Neural-network predictions for materials that may not exist (not simulated directly):

cubic ZnHfF6 (space group Fm-3m), (100) slab, from the bulk band edges by ML-r²SCAN+U → ionization energy 10.42 eV